Machine-learning estimates, not calculations

At the ML-predicted HSE06 level, interstitial O directly beside an extra Mn atom between lattice sites in zinc-blende SiGe [F-43m] (an ordered alloy) shows a binding energy (positive if they attract) (Mn_i(+2) + O_i(0) → Mn_i–O_i(+2)) of 0.48 eV. At the ML-HSE06 level, La on Ga's site next to a vacancy of O in β-Ga2O3 [C2/m] shows a fixed-charge binding energy for La_Ga(0) + v_O(+2) → La_Ga–v_O(+2) of 0.8 eV. According to surrogate HSE06, Ca substituting for La next to N on the O site in rhombohedral LaAlO3 has a binding energy (positive if they attract) (Ca_La(-1) + N_O(-1) → Ca_La–N_O(-2)) of -0.22 eV. At the surrogate HSE06 level, one S atom in place of a host O atom as a nearest neighbour of a vacancy left by a missing N atom in sinoite (Si2N2O) shows a binding energy (positive if they attract) (S_O(+2) + v_N(+1) → S_O–v_N(+3)) of 0.31 eV. At the estimated HSE06 level, a nearest-neighbor pair of interstitial Li and a missing C atom in 4H-SiC shows a neutral binding energy of 2.78 eV. At the estimated HSE06 level, substitutional carbon on the tin sublattice next to substitutional silicon on the tin sublattice in cassiterite (SnO2) shows a fixed-charge binding energy (q = +2) of 0.96 eV. At the estimated HSE06 level, Sr occupying one Hf site next to one Ti atom in place of a host Zr atom in Hf0.5Zr0.5O2 in hafnia's polar orthorhombic form, with Hf and Zr in alternate (001) planes shows an energy gain upon Sr_Hf(0) + Ti_Zr(0) → Sr_Hf–Ti_Zr(0) of 0.61 eV. According to estimated HSE06, one Ge atom in place of a host Al atom paired with C at a site normally held by Al at nearest-neighbour distance in 2H-AlN has a binding energy (positive if they attract) (C_Al(-3) + Ge_Al(-1) → C_Al–Ge_Al(-4)) of 1.2 eV. At the ML-HSE06 level, a nearest-neighbor pair of La replacing an Y atom and substitutional Al on the Y sublattice in bixbyite Y2O3 shows a complex binding energy with E_F at the conduction band's bottom of 0.14 eV. According to ML-estimated HSE06, a complex of Na substituting for Zn and Si replacing an O atom in wurtzite ZnO [P63mc] has a binding energy evaluated at mid-gap of 0.94 eV. According to ML-HSE06, the first-neighbour pair formed by Al occupying one Hf site and the B_Hf substitutional defect in monoclinic HfO2 has an association energy for Al_Hf(+1) + B_Hf(+1) → Al_Hf–B_Hf(+2) of 1.57 eV. According to ML-HSE06, a complex of an interstitial Mn atom and the Mn_i defect at nearest-neighbour separation in diamond-cubic Ge [Fd-3m] has a binding energy (positive if they attract) (Mn_i(+1) + Mn_i(+1) → Mn_i–Mn_i(+2)) of 0.79 eV. At the surrogate HSE06 level, a complex of Si at a site normally held by N and Sb occupying one Si site at nearest-neighbour separation in β-Si3N4 shows a complex binding energy for total charge +3 of 0.38 eV. At the surrogate HSE06 level, an O_i interstitial beside a F atom occupying a S site in bulk 2H-MoS2 shows a stabilization energy of the pair in F_S(-1) + O_i(0) → F_S–O_i(-1) of 0.65 eV. According to ML-HSE06, Nb substituting for Zr beside a Mo atom occupying a Zr site in monoclinic ZrO2 has a binding energy (positive if they attract) (Mo_Zr(0) + Nb_Zr(+1) → Mo_Zr–Nb_Zr(+1)) of 0.06 eV. At the surrogate HSE06 level, Mg replacing a B atom next to a Na_i interstitial in BN [F-43m] shows a binding energy, neutral complex from neutral partners of 6.36 eV. At the surrogate HSE06 level, the Ni_Be substitutional defect adjacent to the P_O substitutional defect in wurtzite BeO shows an energy gain upon Ni_Be(0) + P_O(0) → Ni_Be–P_O(0) of 1.4 eV. At the estimated HSE06 level, a complex of substitutional Ag on the Si site and an extra Mn atom between lattice sites at nearest-neighbour separation in silicon shows a neutral-state association energy of 2.03 eV. At the ML-estimated HSE06 level, Ag on the C site next to interstitial N in diamond shows a binding energy (positive if they attract) (Ag_C(-2) + N_i(0) → Ag_C–N_i(-2)) of 2.97 eV. According to ML-estimated HSE06, an empty Si lattice site immediately neighbouring Y occupying one Si site in α-quartz SiO2 has a binding energy (positive if they attract) (Fermi level at the conduction band's bottom) of -0.88 eV. At the ML-predicted HSE06 level, Cu in place of one In atom paired with S replacing an As atom in In0.5Ga0.5As, with In and Ga in alternate (001) planes (the real alloy is mostly random) shows a binding energy for Cu_In(-2) + S_As(+1) → Cu_In–S_As(-1) of 0.79 eV. According to ML-HSE06, Zn on In's site next to interstitial Fe in bixbyite In2O3 [Ia-3] has a complex binding energy with E_F at mid-gap of 1.62 eV. At the surrogate HSE06 level, As substituting for O next to a Be_i interstitial in rutile GeO2 shows a pair binding energy at total charge +3 of -0.23 eV. According to surrogate HSE06, Sn in place of one Ga atom next to a Cl interstitial in wurtzite GaN [P63mc] has a binding energy (Fermi level at the valence band's top) of -0.61 eV.